Task: estimate the ML-r2SCAN result for Ca1 Mg1 O2 in Fdd2, No. 43.
Answer: formation energy -2.95 eV per atom

Q: What does ML-r2SCAN give for Cd1 Ni4 Pr1 in F-43m, No. 216?
A: The formation energy is -0.22 eV per atom.

Task: estimate the ML-r2SCAN result for Ba1 Ca1 Ga6 La2 O14 in Cmm2, No. 35.
Answer: formation energy -2.68 eV per atom

Q: What does ML-r²SCAN+rVV10 give for C13H14ClN5 in P-1?
A: The formation energy is -0.02 eV per atom.

Task: estimate the ML-r2SCAN result for Cr1 Ta4 Ti3 Zr6 in Cc, No. 9.
Answer: formation energy 0.09 eV per atom

Task: estimate the ML-r²SCAN+U result for SrMnSi4O10 in P4/ncc.
Answer: formation energy -3.06 eV per atom

Task: estimate the ML-r2SCAN result for Ga2 La2 Ni4 Sr1 in C2/m, No. 12.
Answer: formation energy -0.41 eV per atom

Task: estimate the ML-r²SCAN+U result for Ca15 Mg5 O24 Te4 in Cm, No. 8.
Answer: formation energy -2.71 eV per atom